Surrogate-model predictions

estimated r2SCAN+rVV10 gives the LuIr$_{2}$ (111) (Fd$\bar{3}$m)/TaSb$_{2}$ (001) (C2/m) interface a work of interfacial separation of 4 J/m².
estimated r2SCAN+rVV10 gives the LaTe (100) (Fm$\bar{3}$m)/V$_{2}$AlC (0001) (P6$_{3}$/mmc) interface a work of interfacial separation of 2.14 J/m².
estimated r2SCAN+rVV10 gives the C (100) (Fd$\bar{3}$m)/BaAgP (10$\bar{1}$0) (P6$_{3}$/mmc) interface a work of interfacial separation of 1.18 J/m².
estimated r2SCAN+rVV10 predicts that the ZrW$_{2}$ (110) (Fd$\bar{3}$m)/Pd$_{3}$B (001) (Pnma) interface has a work of interfacial separation of 4.7 J/m².
estimated r2SCAN+rVV10 predicts that the Hf$_{5}$Al$_{3}$N (0001) (P6$_{3}$/mcm)/NaInSe$_{2}$ (01$\bar{1}$2) (R$\bar{3}$m) interface (remark: this method failed a lab check: work of separation) has a work of interfacial separation of 2.2 J/m².
estimated r2SCAN+rVV10 gives the Al (100) (Fm$\bar{3}$m)/PtGe (011) (Pnma) interface a work of interfacial separation of 2.19 J/m².
estimated r2SCAN+rVV10 predicts that Pm-3m HoTl(111) on Fd-3m PrPt2(111) has a work of interfacial separation of 3.46 J/m².
estimated r2SCAN+rVV10 predicts that the TmAu (110) (Pm$\bar{3}$m)/Cu$_{2}$O (110) (Pn$\bar{3}$m) interface (remark: this method failed a lab check: work of separation) has a work of interfacial separation of 3.02 J/m².
estimated r2SCAN+rVV10 gives the La (110) (Fm$\bar{3}$m)/V$_{3}$Si (110) (Pm$\bar{3}$n) interface a work of interfacial separation of 3.06 J/m².
estimated r2SCAN+rVV10 gives R32 Ni3S2(21-31) on I4/mmm Gd2BiO2(103) a work of interfacial separation of 1.45 J/m².
estimated r2SCAN+rVV10 predicts that Pm-3m SmRh(100) on Im-3m Mo(110) has a work of interfacial separation of 4.48 J/m².
estimated r2SCAN+rVV10 gives the SrMnO$_{3}$ (100) (Pm$\bar{3}$m)/MoO$_{3}$ (100) (Pnma) interface a work of interfacial separation of 1.12 J/m².
estimated r2SCAN+rVV10 gives the Y$_{5}$Si$_{3}$ (0001) (P6$_{3}$/mcm)/ZnTiO$_{3}$ (0001) (R$\bar{3}$) interface (remark: this method failed a lab check: work of separation) a work of interfacial separation of 2.51 J/m².
estimated r2SCAN+rVV10 gives Fm-3m KI(100) on P41212 SiO2(100) a work of interfacial separation of 1.08 J/m².
estimated r2SCAN+rVV10 gives Pmmn Cu3Ge(100) on Fddd Ag2SeO4(001) (remark: this method failed a lab check: work of separation) a work of interfacial separation of 1.19 J/m².
estimated r2SCAN+rVV10 predicts that the CdUO$_{4}$ (010) (Cmmm)/MgAl$_{2}$Se$_{4}$ (0001) (R$\bar{3}$m) interface has a work of interfacial separation of 0.26 J/m².
estimated r2SCAN+rVV10 predicts that Mo(110) on VSi2(11−21) (C40 structure) (remark: this method has passed no lab check, and failed one on pairs that react) has a work of separation (WoS) of 4.41 J/m².
estimated r2SCAN+rVV10 gives the Pd$_{7}$Se$_{2}$ (001) (P2$_{1}$/c)/MoP (0001) (P$\bar{6}$m2) interface a work of interfacial separation of 3.88 J/m².
estimated r2SCAN+rVV10 gives F-43m TaRuSb(100) on P4/nmm SrHBr(001) a work of interfacial separation of 0.69 J/m².
estimated r2SCAN+rVV10 gives the TbZn (110) (Pm$\bar{3}$m)/Ti$_{3}$AlC (100) (Pm$\bar{3}$m) interface a work of interfacial separation of 2.75 J/m².
estimated r2SCAN+rVV10 predicts that the SrMg (111) (Pm$\bar{3}$m)/Cu (100) (Fm$\bar{3}$m) interface has a work of interfacial separation of 2.05 J/m².
estimated r2SCAN+rVV10 gives the ZrTe (10$\bar{1}$1) (P$\bar{6}$m2)/Cu$_{6}$Sn$_{5}$ (100) (C2/c) interface a work of interfacial separation of 2 J/m².
estimated r2SCAN+rVV10 gives the Ti$_{2}$InN (10$\bar{1}$0) (P6$_{3}$/mmc)/CaSO$_{4}$ (100) (Cmcm) interface (remark: this method failed a lab check: work of separation) a work of interfacial separation of 0.39 J/m².
estimated r2SCAN+rVV10 predicts that the NbSb$_{2}$ (10$\bar{1}$) (C2/m)/LaRh$_{2}$ (111) (Fd$\bar{3}$m) interface has a work of interfacial separation of 2.24 J/m².